Surrogate-model predictions

InSe(0001) [P63/mmc] covered by RhTe(10-11) [P63/mmc] | estimated r²SCAN+rVV10 (remark: this method failed a lab check: work of separation) | W_sep: 0.3 J/m²
La2O2S(0001) [P-3m1] covered by LiI(111) [Fm-3m] | estimated r²SCAN+rVV10 | W_sep: 0.9 J/m²
P63/mcm Mn5Ge3(10-10) on P21/m TaSe3(001) | estimated r²SCAN+rVV10 | W_sep: 1 J/m²
YPO4(100) [I41/amd] covered by CaSO4(001) [Cmcm] | estimated r²SCAN+rVV10 | W_sep: 0.6 J/m²
R-3m Bi4Se3(0001) on P-6m2 TaN(10-10) | estimated r²SCAN+rVV10 | W_sep: 0.5 J/m²
Ca2Ta2O7(110) [Fd-3m] covered by Ni3Se2(01-12) [R32] | estimated r²SCAN+rVV10 (remark: this method failed a lab check: work of separation) | W_sep: 0.5 J/m²
Fm-3m Au(110) on I-4 ZnGa2Te4(001) | estimated r²SCAN+rVV10 (remark: this method failed a lab check: work of separation) | W_sep: 1.5 J/m²
P63/mmc Ti2GaN(0001) on Pnma SrCO3(101) | estimated r²SCAN+rVV10 (remark: this method failed a lab check: work of separation) | W_sep: 1.2 J/m²
P4/mbm Hf3Si2(100) on Fm-3m KBr(100) | estimated r²SCAN+rVV10 (remark: this method failed a lab check: work of separation) | W_sep: 0.6 J/m²
CsAgO(101) [I4/m] covered by NiCl2(0001) [R-3m] | estimated r²SCAN+rVV10 | W_sep: 0.2 J/m²
Nb2O5(100) [C2/c] covered by B13C2(0001) [R-3m] | estimated r²SCAN+rVV10 (remark: this method failed a lab check: work of separation) | W_sep: 3 J/m²
Sr2Nb5O9(001) [P4/mmm] covered by PtTe(0001) [R-3m] | estimated r²SCAN+rVV10 | W_sep: 1.1 J/m²
Fm-3m Ag(111) on P4/mmm NbIr(100) | estimated r²SCAN+rVV10 | W_sep: 2.9 J/m²
AgCl(110) [Fm-3m] covered by YSe(100) [Fm-3m] | estimated r²SCAN+rVV10 (remark: this method failed a lab check: work of separation) | W_sep: 1.3 J/m²
BiFeO3(11-20) [R3c] covered by Sm2O2S(01-11) [P-3m1] | estimated r²SCAN+rVV10 | W_sep: 1.4 J/m²
Co(110) [Fm-3m] covered by DyH2(111) [Fm-3m] | estimated r²SCAN+rVV10 | W_sep: 2.5 J/m²
Zr2InN(10-10) [P63/mmc] covered by NiSi2(111) [Fm-3m] | estimated r²SCAN+rVV10 | W_sep: 1.9 J/m²
R-3m PdCoO2(01-15) on P63mc ZnO(10-10) | estimated r²SCAN+rVV10 (remark: this method failed a lab check: work of separation) | W_sep: 1.6 J/m²
Ca4P2O(001) [I4/mmm] covered by BaNbO3(100) [Pm-3m] | estimated r²SCAN+rVV10 (remark: this method failed a lab check: work of separation) | W_sep: 1.2 J/m²
ZrO2(110) [Pca21] covered by Na(110) [Im-3m] | estimated r²SCAN+rVV10 (remark: this method failed a lab check: work of separation) | W_sep: 0.9 J/m²
I-4 ZnGa2S4(100) on I41/a CaWO4(001) | estimated r²SCAN+rVV10 | W_sep: 0.6 J/m²
Ir(111) [Fm-3m] covered by Ti9Se2(100) [Pbam] | estimated r²SCAN+rVV10 | W_sep: 5.6 J/m²
Li(111) [Im-3m] covered by TaN(10-11) [P-6m2] | estimated r²SCAN+rVV10 | W_sep: 2.2 J/m²
Im-3m Nb(100) on Fm-3m Ir(100) | estimated r²SCAN+rVV10 | W_sep: 5.9 J/m²
HoS(100) [Fm-3m] covered by Pd13Te3(100) [Fd-3m] | estimated r²SCAN+rVV10 | W_sep: 2.2 J/m²
Im-3m Cr(110) on R3m NiS(02-21) | estimated r²SCAN+rVV10 | W_sep: 3.7 J/m²
Fm-3m YSe(100) on R-3m PtCoO2(0001) | estimated r²SCAN+rVV10 | W_sep: 4.5 J/m²
Y2O3(110) [Ia-3] covered by NbAs(103) [I41md] | estimated r²SCAN+rVV10 (remark: this method failed a lab check: work of separation) | W_sep: 1.3 J/m²
P63/mmc Ru(10-10) on I4/mmm OsAl2(110) | estimated r²SCAN+rVV10 (remark: this method failed a lab check: work of separation) | W_sep: 5 J/m²
CdZnTe2(100) [P-4m2] [zincblende (110)] covered by Ca2SnO4(010) [Pbam] | estimated r²SCAN+rVV10 | W_sep: 0.6 J/m²
CoF2(100) [P42/mnm] covered by FeNi3(100) [Pm-3m] | estimated r²SCAN+rVV10 (remark: this method failed a lab check: work of separation) | W_sep: 1.1 J/m²
Sc2O2S(0001) [P63/mmc] covered by La2GeI2(0001) [R-3m] | estimated r²SCAN+rVV10 | W_sep: 0.2 J/m²